Surrogate-model predictions (not calculations).

When a film of ZrW₂ on 3C-SiC(001) is calculated with ML-r2SCAN with HSE06 band edges (remark: this method failed a lab check), the Schottky barrier to the conduction band is 0.43 eV.